Machine-learning estimates, not calculations

a film of Sc (0001) on ZnAl2O4 (001) (spinel type) was studied in surrogate r2SCAN+rVV10 (remark: this method failed a lab check: a work of adhesion's change between two substrates), where its work of separation (WoS) equals 1.89 J m-2.

Within surrogate r2SCAN+rVV10, the NbIr (100)/Co2FeSi (111) interface is found to have a work of interfacial separation of 4.88 J m-2.

Within surrogate r2SCAN+rVV10, the Ag (100)/ZrTe (11-20) interface is found to have a work of interfacial separation of 1.39 J m-2.

Within surrogate r2SCAN+rVV10, the TiSi (001)/SiC2N4 (110) interface (remark: this method failed a lab check: work of separation) is found to have a work of interfacial separation of 0.7 J m-2.

Within surrogate r2SCAN+rVV10, the V2B3 (010)/Li3NbO4 (100) interface (remark: this method failed a lab check: work of separation) is found to have a work of interfacial separation of 3.41 J m-2.

the NdMg2 (111)/Au (100) interface was studied in surrogate r2SCAN+rVV10, where its work of interfacial separation equals 2.97 J m-2.

Within surrogate r2SCAN+rVV10, the HoS (100)/Bi2Se3O10 (110) interface (remark: this method failed a lab check: work of separation) is found to have a work of interfacial separation of 1.53 J m-2.

Within surrogate r2SCAN+rVV10, the Sc2C (0001)/Na2O (111) interface (remark: this method failed a lab check: work of separation) is found to have a work of interfacial separation of 0.49 J m-2.

Within surrogate r2SCAN+rVV10, the CrB (021)/KLaO2 (0001) interface (remark: this method failed a lab check: work of separation) is found to have a work of interfacial separation of 0.68 J m-2.

the Y4C5 (010)/TiSi2 (001) [Fddd] interface was studied in surrogate r2SCAN+rVV10, where its work of interfacial separation equals 2.54 J m-2.

Within surrogate r2SCAN+rVV10, the TaO2 (110)/RbAgO (110) interface (remark: this method failed a lab check: work of separation) is found to have a work of interfacial separation of 0.67 J m-2.

the Fe (100)/MgO (100) interface was studied in surrogate r2SCAN+rVV10 (remark: this method failed a lab check: work of separation), where its work of interfacial separation equals 2.32 J m-2.

the Al (111)/SrNbO3 (010) interface was studied in surrogate r2SCAN+rVV10, where its work of interfacial separation equals 1.52 J m-2.

the Cr3C2 (001)/ScPt3 (100) interface was studied in surrogate r2SCAN+rVV10, where its work of interfacial separation equals 4.83 J m-2.

Within surrogate r2SCAN+rVV10, the SiSe2 (010)/AgGaS2 (101) interface is found to have a work of interfacial separation of 0.34 J m-2.

the NbSe2 (0001)/HfSi (001) interface was studied in surrogate r2SCAN+rVV10, where its work of interfacial separation equals 1.28 J m-2.